Formula & Space group & System & Theory & Remark & Result \\
\hline
Ti$_2$Pd in contact with germanium(111) & - & - & ML-DFT (r2SCAN) & - & interface energy 0.07 J/m² \\
Mg$_7$In$_{16}$Sn$_{16}$MoAs$_{12}$Ru$_3$ & Cm & - & ML-r2SCAN+rVV10 & - & shear modulus 25.3 GPa \\
amorphous SiO$_2$-TiO$_2$-Al$_2$O$_3$-ZnO (molar ratio 39.1:36.9:11.7:12.3) & - & - & ML-r2SCAN+rVV10 & a learned potential made the glass & density 3.16 g/cm³ \\
amorphous HfO$_2$-ZrO$_2$-SiO$_2$-Ta$_2$O$_5$ (molar ratio 50:35.4:10.4:4.2) & - & - & ML-r2SCAN with HSE06's shift & a learned potential made the glass; this method failed a lab check & predicted Tauc gap 5.15 eV \\
SnCd$_8$Ag$_{16}$Ge$_8$S$_{31}$ & P1 & Vac$_{\mathrm{Ge}}$ migration, ion charge: 1, path: the easiest & ML-r2SCAN on a learned potential's paths & - & migration barrier 1.31 eV \\
ruthenium(10$\bar{1}$1)/1L zirconium trisulfide junction & - & - & ML-r2SCAN+rVV10 & - & unrelaxed work of separation 4.21 J/m² \\
amorphous SiO$_2$/TiO$_2$-doped GeO$_2$ (10 mol% SiO$_2$ and 9 mol% TiO$_2$) & - & - & ML-r2SCAN+rVV10 & a learned potential made the glass & Young's modulus 45.4 GPa \\
amorphous Al$_2$O$_3$-doped SiO$_2$ (8.1 mol% Al$_2$O$_3$) & - & - & ML-r2SCAN+rVV10 & a learned potential made the glass & density 2.28 g/cm³ \\
film of CoTa on a-HfO$_2$, interfacial oxygen 7 nm⁻² & - & - & ML-DFT (r2SCAN) & a learned potential made the glass; this method failed a lab check & effective work function 4.26 eV \\
crystalline HfYC2 on amorphous HfO2 with 2 O/nm² between them & - & - & ML-DFT (r2SCAN) & a learned potential made the glass & unrelaxed work of separation 3.85 J/m² \\
Ru3OsP4 & Fm-3m & - & ML-DFT (r2SCAN) & - & predicted band gap 0.00 eV \\
trigonal hafnium disulfide (0001) deposited on cubic Ca$_3$SnO(110) & - & - & ML-r2SCAN+rVV10 with HSE06 band edges & - & valence offset (film less substrate) -1.81 eV \\
RbScC$_2$O$_6$ & R$\bar{3}$ & (11$\bar{2}$0)-oriented surface & ML-DFT (r2SCAN) & - & ionization potential 6.43 eV \\
Al$_2$La$_2$Ca$_5$GeO$_{14}$ & P1 & - & ML-DFT (r2SCAN) & - & mean linear thermal expansion at 300 K 9.8 ppm/K \\
Fe$_7$Mn$_{14}$Hf$_6$ & C2/m & - & ML-DFT (r2SCAN) & - & resistivity at 300 K 111 μΩ cm \\
YAl$_3$B$_4$O$_{12}$ & P1 & - & ML-DFT (r2SCAN) & - & static dielectric constant 9.9 \\
Hf2SiPRh2 & Pnma & - & ML-DFT (r2SCAN) & - & plasma frequency 2.88 eV \\
dimolybdenum nitride (101) covered by titanium aluminide (101) & - & - & ML-r2SCAN+rVV10 & this method failed a lab check & work of separation 4.19 J/m² \\
film of Ga$_3$Zr on a-ZrO$_2$ & - & - & ML-DFT (r2SCAN) & a learned potential made the glass & unrelaxed work of separation 1.28 J/m² \\
K2Rb4TbEr3Nb2O14 & P-1 & - & ML-DFT (r2SCAN) & - & hole mass 3.6 m_e \\
amorphous HfO$_2$-Y$_2$O$_3$-La$_2$O$_3$-Al$_2$O$_3$ (molar ratio 75:10.6:8.8:5.6) & - & - & ML-r2SCAN with HSE06's shift & a learned potential made the glass; this method failed a lab check & predicted Tauc gap 5.56 eV \\
amorphous Ni88Ta12 & - & - & ML-DFT (r2SCAN) & a learned potential made the glass; the modulus is about 15% above a fully relaxed glass's & Young's modulus 136 GPa \\
Bi$_3$AsP$_2$Se$_6$S$_3$ & Pnma & - & ML-r2SCAN and r2SCAN+rVV10 & - & static dielectric constant 27.3 \\
Bi$_2$RaBaO$_4$F$_2$ & Cmcm & - & ML-hybrid DFT (HSE06) & - & predicted band gap 2.82 eV \\
DyNbW6 & R3m & - & ML-DFT (r2SCAN) & - & plasma frequency 4.71 eV \\
amorphous CaO-HfO$_2$-ZrO$_2$-Sc$_2$O$_3$ (molar ratio 46.2:29:17.2:7.5) & - & - & ML-r2SCAN+rVV10 & a learned potential made the glass & formation energy -3.54 eV/atom \\
C$_{10}$H$_{22}$PCu & P$\bar{1}$ & - & ML-r2SCAN+rVV10 & - & hole mass 11.6 m_e \\
amorphous Se$_{73}$Cu$_{18}$Ge$_9$ & - & - & ML-r2SCAN with HSE06's shift & a learned potential made the glass; this method failed a lab check & predicted Tauc gap 1.29 eV \\
RuMnO4 & I41md & Mn and Ru on each other's sites, charge: 0 & ML-DFT (r2SCAN) & - & energy to exchange two nearby atoms -0.05 eV \\
niobium diselenide/1L molybdenum ditelluride junction & - & - & ML-r2SCAN+rVV10 with HSE06 band edges & this method failed a lab check & electron barrier 1.37 eV \\
Mn6AgAu3Se14 & Cmmm & - & ML-r2SCAN+rVV10 & - & plasma frequency 2.27 eV \\
Rh & - & Pt in dilute solid solution & ML-DFT (r2SCAN) & - & heat of solution from its element -0.08 eV \\